Surrogate-model predictions.

| Formula | Functional | Unrelaxed work of separation [J/m²] |
|---|---|---|
| ML Bi₂Se₃/ZrTe₂ interface | ML-r2SCAN+rVV10 | 0.25 |